Machine-learning estimates, not calculations

According to surrogate HSE06, a single S atom replacing O immediately neighbouring Li at an interstitial site in monoclinic ZrO2 has a binding energy of the complex formed via S_O(+4) + Li_i(+1) → S_O–Li_i(+5) of -0.32 eV.

At the ML-HSE06 level, interstitial N next to interstitial Ni in wurtzite ZnO shows a fixed-charge binding energy for N_i(-1) + Ni_i(+1) → N_i–Ni_i(0) of 1.27 eV.

At the surrogate HSE06 level, the nearest-neighbour pair of the C_O substitutional defect and C on the Hf sublattice in hafnon, HfSiO4 shows a binding energy when E_F lies at mid-gap of 3.29 eV.

At the surrogate HSE06 level, the Ga_W-Ga_W pair in 2H-WS2 shows a complex binding energy with E_F at mid-gap of -0.5 eV.

At the surrogate HSE06 level, a nearest-neighbor pair of a Cd_Hf substitution and Al replacing a Hf atom in monoclinic HfO2 in P21/c shows a binding energy of the pair in charge state +1 of 1.32 eV.

According to ML-HSE06, the 1NN complex of an interstitial C atom with interstitial Ga in wurtzite GaN in P63mc has a fixed-charge binding energy for C_i(-1) + Ga_i(+1) → C_i–Ga_i(0) of 2.55 eV.

According to surrogate HSE06, a nearest-neighbor pair of a phosphorus atom occupying an oxygen site and lanthanum on the yttrium site in bixbyite Y2O3 has a defect-pair binding energy for La_Y(0) + P_O(+3) → La_Y–P_O(+3) of 0.32 eV.

At the ML-HSE06 level, the Si_Zr substitutional defect next to C substituting for Zr in Hf0.5Zr0.5O2 in hafnia's polar orthorhombic form, with Hf and Zr in alternate (001) planes shows a binding energy (positive if they attract) (C_Zr(-4) + Si_Zr(-1) → C_Zr–Si_Zr(-5)) of 0.68 eV.

At the ML-predicted HSE06 level, C on the Ga site paired with interstitial F in zinc-blende GaP shows a binding energy (attraction positive) for C_Ga(-1) + F_i(-1) → C_Ga–F_i(-2) of 0.12 eV.

At the estimated HSE06 level, interstitial K adjacent to N substituting for O in crystalline InGaZnO4, with Ga and Zn ordered in rows shows a binding energy of the complex formed via N_O(0) + K_i(+1) → N_O–K_i(+1) of -0.04 eV.

According to ML-HSE06, Sb on the Al sublattice with the Li-on-Al substitution as its nearest neighbour in wurtzite AlN has a charge-neutral pair binding energy of 6.58 eV.

According to surrogate HSE06, F on the O site paired with substitutional Ta on the Ti sublattice in tetragonal SrTiO3 in I4/mcm has a binding energy with the Fermi level at mid-gap of -0.25 eV.

According to ML-HSE06, a missing B atom beside a Mg_B substitution in h-BN in P63/mmc has a binding energy (positive if they attract) (Mg_B(0) + v_B(0) → Mg_B–v_B(0)) of 3.91 eV.

According to ML-HSE06, an Al atom occupying a C site paired with substitutional Cd on the C sublattice in C in Fd-3m has a binding energy with pair and constituents neutral of 4.19 eV.

According to ML-predicted HSE06, Cd on Si's site next to F on O's site in α-quartz SiO2 in P3221 has a pair binding energy (Cd_Si(-1) + F_O(+1) → Cd_Si–F_O(0)) of 2.85 eV.

According to ML-estimated HSE06, Lu substituting for Ga next to substitutional Zn on the Ga sublattice in zinc-blende GaAs has a fixed-charge binding energy for Lu_Ga(0) + Zn_Ga(-1) → Lu_Ga–Zn_Ga(-1) of 0.03 eV.

According to ML-HSE06, a nearest-neighbor pair of interstitial iron and substitutional phosphorus on the silicon sublattice in 4H-SiC in P63mc has a stabilization energy of the pair in P_Si(+1) + Fe_i(+1) → P_Si–Fe_i(+2) of -0.49 eV.

At the estimated HSE06 level, substitutional Ca on the La sublattice paired with a Sb atom occupying a La site in rhombohedral LaAlO3 in R-3c shows a neutral-state association energy of 2.86 eV.

At the ML-estimated HSE06 level, substitutional Ag on the Si site in the first coordination shell of an empty N lattice site in β-Si3N4 shows a pair binding energy (Ag_Si(-3) + v_N(0) → Ag_Si–v_N(-3)) of 2.54 eV.

At the ML-HSE06 level, interstitial nitrogen beside an iron atom at an interstitial site in silicon shows a stabilization energy of the pair in Fe_i(0) + N_i(0) → Fe_i–N_i(0) of 1.46 eV.

According to ML-HSE06, Mn substituting for Al and Mn substituting for Al side by side in zinc-blende AlAs has a binding energy (Fermi level at the valence band's top) of -0.06 eV.

At the ML-HSE06 level, a vacant oxygen site beside oxygen on the indium site in bixbyite In2O3 shows an energy lowering upon pairing, O_In(0) + v_O(+2) → O_In–v_O(+2) of 1.44 eV.

At the ML-predicted HSE06 level, one Zr atom in place of a host Ce atom in the first coordination shell of the Al-on-Ce substitution in ceria (CeO2) in Fm-3m shows a binding energy of the -1 complex of 0.28 eV.

At the ML-HSE06 level, a complex of C in place of one O atom and Sn at an Al site in α-Al2O3 shows a binding energy (Fermi level at the conduction band's bottom) of 0.07 eV.

According to surrogate HSE06, a nearest-neighbor pair of K on the Sn site and Al replacing a Sn atom in romarchite (SnO) has an equilibrium binding energy at mid-gap of 0.5 eV.

According to ML-predicted HSE06, the P_Zr-Sn_Si complex in zircon (ZrSiO4) has a binding energy (positive if they attract) (P_Zr(-1) + Sn_Si(0) → P_Zr–Sn_Si(-1)) of 0.86 eV.

At the estimated HSE06 level, the Ti-on-Mo substitution adjacent to interstitial Cu in bulk 2H-MoS2 shows a pair binding energy for a Fermi level at the valence band's top of 0.53 eV.

At the ML-estimated HSE06 hybrid DFT level, an interstitial Be atom paired with an interstitial vanadium atom in 2H-WSe2 shows an Eb (positive means attraction) for Be_i⁰ + vanadium_i⁰ -> (Be_i–vanadium_i)⁰ of 0.84 eV.

At the estimated HSE06 level, a complex of chlorine replacing an oxygen atom and interstitial fluorine in rutile TiO2 shows a binding energy with pair and constituents neutral of 2.94 eV.

At the ML-HSE06 level, a complex of Na on the In sublattice and Zn substituting for In at nearest-neighbour separation in zinc-blende InP in F-43m shows a binding energy of the neutral pair of 0.51 eV.

At the ML-predicted HSE06 level, the In_Zn substitutional defect and the Ge-on-Zn substitution on neighbouring sites in zinc-blende ZnS in F-43m shows a binding energy for Ge_Zn(+2) + In_Zn(+1) → Ge_Zn–In_Zn(+3) of -0.74 eV.